Surrogate-model predictions

zinc-blende GaP (F-43m), B on Ga's site next to Si on Ga's site; ML-HSE06; binding energy (positive if they attract) (between neutral defects): -0.04 eV
monoclinic HfO2, Be on Hf's site next to interstitial C; ML-HSE06; binding energy (positive if they attract) (Fermi level at the host's own trapped hole's level): 1.8 eV
wurtzite GaN, vacant Ga site and one S atom in place of a host N atom on neighbouring sites; estimated HSE06; binding energy with pair and constituents neutral: 4.02 eV
bulk 2H-MoS2, Ca_Mo-F_S pair; ML-estimated HSE06; binding energy when E_F lies at mid-gap: 1.99 eV
beta-Ga2O3, complex of Ta at a Ga site and an extra, interstitial N atom; estimated HSE06; binding energy (positive if they attract) (between neutral defects): 2.1 eV
4H-SiC (P63mc), In-on-C substitution next to B substituting for Si; ML-predicted HSE06; pair binding energy (B_Si(-1) + In_C(+1) → B_Si–In_C(0)): 2.31 eV
diamond cubic Si, In_Si substitutional defect next to Ag on the Si sublattice; surrogate HSE06; binding energy with pair and constituents neutral: 1.4 eV
hafnon, HfSiO4, La at a site normally held by Si next to Ge occupying one Si site; surrogate HSE06; binding energy (positive if they attract) (Fermi level at the valence band's top): -0.1 eV
2H-WSe2 (P63/mmc), Se at a site normally held by W directly beside one I atom in place of a host Se atom; ML-estimated HSE06; energy released by the reaction I_Se(+1) + Se_W(0) → I_Se–Se_W(+1): 0.15 eV
theta-Al2O3, C on O's site next to Ca on Al's site; estimated HSE06; binding energy in the neutral charge state: 2.34 eV
low quartz (SiO2), iodine substituting for oxygen next to a F_i interstitial; estimated HSE06; binding energy for I_O(+1) + F_i(+1) → I_O–F_i(+2): 1.94 eV
C (Fd-3m), substitutional Al on the C sublattice paired with a Mn atom at an interstitial site; ML-HSE06; pair binding energy (Al_C(-1) + Mn_i(+1) → Al_C–Mn_i(0)): 2 eV
CuAu-type InGaAs2, nearest-neighbour configuration of Be on the Ga sublattice and Al substituting for In, an ordered alloy; estimated HSE06; binding energy for E_F pinned at the valence band's top: -0.06 eV
germanium, single B atom replacing Ge as a nearest neighbour of Co at an interstitial site; ML-estimated HSE06; binding energy (attraction positive) for B_Ge(-1) + Co_i(+1) → B_Ge–Co_i(0): 0.39 eV
2H-WS2, Br_S-F_S complex; surrogate HSE06; fixed-charge binding energy (q = 0): 0.81 eV
quartz-type GeO2, first-neighbour pair formed by S at a site normally held by O and an interstitial H atom; ML-estimated HSE06; defect-pair binding energy for S_O(+2) + H_i(+1) → S_O–H_i(+3): -1.04 eV
hexagonal La2O3, F at an interstitial site and Mn at an interstitial site side by side; ML-predicted HSE06; neutral-state association energy: 2.92 eV
Hf0.5Zr0.5O2 in hafnia's polar orthorhombic form, with Hf and Zr in alternate (001) planes, Na on Zr's site next to W on Hf's site; ML-estimated HSE06; binding energy of the pair in charge state -5: -0.58 eV
rhombohedral LaAlO3, F at an O site next to Ga in place of one Al atom; estimated HSE06; binding energy at E_F = the valence band's top: -0.02 eV
cubic Sc2O3 (Ia-3), Ag_Sc-Al_Sc pair; ML-predicted HSE06; association energy for Ag_Sc(-1) + Al_Sc(0) → Ag_Sc–Al_Sc(-1): 0.4 eV
rutile TiO2, substitutional Mg on the Ti site and a single Ag atom replacing Ti on neighbouring sites; estimated HSE06; binding energy of the 0 complex: 0.57 eV
wurtzite AlN, substitutional Zr on the Al site and Sc occupying one Al site side by side; ML-HSE06; pair binding energy at total charge +1: 0.01 eV
wurtzite ZnO, C on Zn's site next to Ga on Zn's site; estimated HSE06; neutral complex dissociation energy: 0.28 eV
zinc-blende GaAs, C on As's site next to In on Ga's site; ML-estimated HSE06; binding energy (positive if they attract) (Fermi level at the conduction band's bottom): 0.07 eV
monoclinic ZrO2, nearest-neighbor pair of a Ti_Zr substitution and a boron atom occupying a zirconium site; ML-HSE06; binding energy, neutral complex from neutral partners: 0.31 eV
MgO (Fm-3m), Al_Mg substitution next to a Cl atom at an interstitial site; ML-estimated HSE06; charge-conserving binding energy for Al_Mg(+1) + Cl_i(0) → Al_Mg–Cl_i(+1): 0.26 eV
bixbyite Y2O3, Ge substituting for Y directly beside S at a site normally held by O; ML-HSE06; binding energy associated with Ge_Y(-3) + S_O(0) → Ge_Y–S_O(-3): 1.26 eV
zinc-blende ZnSe (F-43m), Cl_Se-Te_Se pair; ML-HSE06; binding energy (attraction positive) for Cl_Se(+1) + Te_Se(0) → Cl_Se–Te_Se(+1): 0.11 eV
crystalline InGaZnO4, with Ga and Zn ordered in rows, Ge_Ga-V_Ga complex; surrogate HSE06; binding energy of the -2 complex: 1.34 eV
Si2N2O (Cmc21), interstitial Ni atom paired with Li substituting for Si at nearest-neighbour distance; ML-HSE06; binding energy of the pair in charge state 0: 2.89 eV
cubic In2O3, complex of the Ge-on-In substitution and S at a site normally held by O at nearest-neighbour separation; surrogate HSE06; equilibrium binding energy at the conduction band's bottom: 0.36 eV